Estimated by a model fitted to DFT

Calculations on a complex of the Ti-on-Hf substitution and a single Te atom replacing O at nearest-neighbour separation in polar orthorhombic HfO2 with estimated HSE06 (remark: shallow levels aren't counted) yield a transition level below conduction band (+6/+4) of 5.29 eV.
Calculations on Ti at a site normally held by Ga paired with Ti at a site normally held by Ga at nearest-neighbour distance in β-Ga2O3 with ML-HSE06 (remark: shallow levels aren't counted) yield a transition level below conduction band (+2/+1) of 1.07 eV.
With surrogate HSE06, we obtain for the F_O-Fe_In complex in cubic In2O3 (remark: shallow levels aren't counted) a +1/0 thermodynamic level below the CBM of 0.73 eV.
With ML-predicted HSE06, we obtain for Cu replacing a Si atom next to a vacancy on the Si site in zinc-blende SiGe (an ordered alloy) (remark: shallow levels aren't counted) a depth of the +1/0 level below the CBM of 1.05 eV.
With surrogate HSE06, we obtain for Si on the B sublattice directly beside interstitial Co in bulk hexagonal BN (remark: shallow levels aren't counted) a CBM-referenced depth of ε(+3/+2) of 5.15 eV.
Calculations on the Li_i defect and one Li atom in an interstitial position side by side in 2H-WSe2 [P63/mmc] with ML-HSE06 (remark: shallow levels aren't counted) yield a charge transition level (+2/0) below the conduction band minimum of 0.02 eV.
Calculations on a missing Si atom beside substitutional Mg on the Si sublattice in α-quartz SiO2 with surrogate HSE06 (remark: shallow levels aren't counted) yield a 0/-1 level below the conduction band minimum of 4.86 eV.
With ML-HSE06, we obtain for a nearest-neighbor pair of a C_W substitution and a silver atom occupying a tungsten site in 2H-WS2 (remark: shallow levels aren't counted) a ε(-2/-3) measured down from the conduction band edge of 0.2 eV.
With surrogate HSE06, we obtain for the nearest-neighbour configuration of Ge substituting for Zn and H at an interstitial site in ZnTe [F-43m] (remark: shallow levels aren't counted) a +3/+1 transition level relative to the CBM (downward) of 2.13 eV.
With ML-estimated HSE06, we obtain for a Mo_Ga substitution next to a Nb atom occupying a Ga site in cubic GaSb (remark: shallow levels aren't counted) a depth of the 0/-1 level below the CBM of 0.12 eV.
Calculations on phosphorus substituting for hafnium beside a carbon atom occupying an oxygen site in Hf0.5Zr0.5O2 in hafnia's polar orthorhombic form, with Hf and Zr in alternate (001) planes with ML-predicted HSE06 (remark: shallow levels aren't counted) yield a ε(-3/-5) measured down from the conduction band edge of 0.22 eV.
Calculations on a complex of H at an interstitial site and N on the Si sublattice at nearest-neighbour separation in 3C-SiC [F-43m] with surrogate HSE06 (remark: shallow levels aren't counted) yield a charge transition level (+1/0) below the conduction band minimum of 1.07 eV.
Calculations on the nearest-neighbour pair of an interstitial Mn atom and Zn at a site normally held by La in hexagonal La2O3 with surrogate HSE06 (remark: shallow levels aren't counted) yield an energy of the +1/0 transition below the conduction band bottom of 2.41 eV.
Calculations on a complex of As on the N site and interstitial F in wurtzite GaN [P63mc] with ML-estimated HSE06 (remark: shallow levels aren't counted) yield a +3/+2 level below the conduction band minimum of 2.94 eV.
With surrogate HSE06, we obtain for the Ti_La-Be_i pair in rhombohedral LaAlO3 (remark: shallow levels aren't counted) a transition level below conduction band (+3/+2) of 2.47 eV.